Ge on B's site in BP (space group F-43m) (in the growth that favours it most) was studied in ML-r2SCAN with HSE06 band edges (remark: further charges may be stable), where its formation energy (EF = Eg/2) equals 1.88 eV. ZrInAg3S4 (space group P-43m) was studied in ML-r2SCAN+rVV10, where its me* equals 0.74 m_0. NiAl5Zn2 (space group P4/mmm) was studied in ML-DFT-r2SCAN, where its unscreened plasma frequency equals 7.29 eV. YLa3O6 (space group Cmc21) was studied in ML-DFT-r2SCAN, where its low-frequency dielectric constant equals 18.5. Within ML-DFT-r2SCAN, the (010) surface of IrRhIn2Bi8Sb4O28 (space group P1) is found to have an E_surf of 0.88 J/m2. cubic SrZrO3(110)/BaMoO4(001), fit 2 was studied in ML-r2SCAN+rVV10 with HSE06 band edges, where its VBM of SrZrO3 relative to BaMoO4 equals 1.36 eV. Os(0001) on BeO(10−10) (wurtzite structure) was studied in ML-r2SCAN+rVV10 with HSE06 band edges, where its barrier height ΦBn equals 5.64 eV. Rh3NiFe8 (space group P4/mmm) was studied in ML-DFT-r2SCAN (remark: without LO-TO splitting), where its highest-frequency Γ mode without LO–TO splitting equals 299 cm⁻¹. Within ML-DFT-r2SCAN, the niobium–magnesium anti-site defect pair in 1:2 ordered perovskite Nb2MgBa3O9 (charge: 0) is found to have an energy required to interchange two atoms on nearby lattice sites of 1.58 eV. Co in the Pt matrix (T = 500 K) was studied in ML-DFT-r2SCAN, where its free energy of grain boundary segregation equals 0.04 eV. RbSrLaP2O8 (space group P64) (T = 300 K) was studied in ML-DFT-r2SCAN, where its lattice thermal conductivity κ_pure of isotopically pure material equals 1.54 W/(m K). Li2ZrF6 (space group C2/c) was studied in ML-DFT-HSE06, where its estimated band-gap energy equals 8.33 eV.